Surrogate-model predictions for known or invented materials (not simulated directly).

According to ML-r²SCAN, B7H36P7Si6 in R3, rhombohedral (temperature: 300) has a lattice contribution to the thermal conductivity at 300 K (directional average, single isotope per element, r2SCAN + BTE) of 1.1 W m-1 K-1. At the ML-r²SCAN level, AsLu2O2PZn2 in R-3m, rhombohedral shows a lattice contribution to the thermal conductivity at 300 K (directional average, single isotope per element, r2SCAN + BTE) of 5 W m-1 K-1. According to ML-r2SCAN+rVV10, InTlP2 in P-4m2 (temperature: 300) has a lattice contribution to the thermal conductivity at 300 K (directional average, single isotope per element, r2SCAN + BTE) of 22 W m-1 K-1. According to ML-r2SCAN+rVV10, Cu3I5SZr in P31, trigonal (temperature: 300) has a lattice contribution to the thermal conductivity at 300 K (directional average, single isotope per element, r2SCAN + BTE) of 0.6 W m-1 K-1. At the ML-r²SCAN level, CaCd2O3 in Cmcm shows a lattice contribution to the thermal conductivity at 300 K (directional average, single isotope per element, r2SCAN + BTE) of 12 W m-1 K-1. At the ML-r2SCAN+rVV10 level, As4GaGe7O16 in I41md, tetragonal shows a lattice contribution to the thermal conductivity at 300 K (directional average, single isotope per element, r2SCAN + BTE) of 1.9 W m-1 K-1. At the ML-r²SCAN level, Cr2O4Si in P21/m, monoclinic shows a lattice contribution to the thermal conductivity at 300 K (directional average, single isotope per element, r2SCAN + BTE) of 14 W m-1 K-1. At the ML-r2SCAN+rVV10 level, Bi12CaHg3Se26Th2 in P1, triclinic (temperature: 300) shows a lattice contribution to the thermal conductivity at 300 K (directional average, single isotope per element, r2SCAN + BTE) of 0.5 W m-1 K-1. At the ML-r²SCAN level, Ba2InNiRbSe7Zr in P1, triclinic (for T = 300 K) shows a κ_lat without phonon-isotope scattering of 0.5 W m-1 K-1. At the ML-r²SCAN level, lead orthophosphate in P21/c, monoclinic shows a lattice contribution to the thermal conductivity at 300 K (directional average, single isotope per element, r2SCAN + BTE) of 0.7 W m-1 K-1. According to ML-r²SCAN, SrCu2(P2O7)2 in P2/m (at 300 K) has a κ_lat without phonon-isotope scattering of 2.4 W m-1 K-1. At the ML-r2SCAN+rVV10 level, Si2Te3P2Se3 in F222 shows a lattice contribution to the thermal conductivity at 300 K (directional average, single isotope per element, r2SCAN + BTE) of 1.0 W m-1 K-1. According to ML-r²SCAN, In4RaSe7 in C2/c, monoclinic (temperature: 300) has a lattice contribution to the thermal conductivity at 300 K (directional average, single isotope per element, r2SCAN + BTE) of 0.7 W m-1 K-1. At the ML-r2SCAN+rVV10 level, LaNO5Ta2 in Pc, monoclinic shows a lattice contribution to the thermal conductivity at 300 K (directional average, single isotope per element, r2SCAN + BTE) of 3 W m-1 K-1. At the ML-r²SCAN level, TlTaV2O8 in Pnma (at 300 K) shows a κ_lat without phonon-isotope scattering of 0.9 W m-1 K-1. At the ML-r²SCAN level, Ba2Sr2HfGeO8 in P-1 (at 300 K) shows a κ_lat without phonon-isotope scattering of 1.8 W m-1 K-1.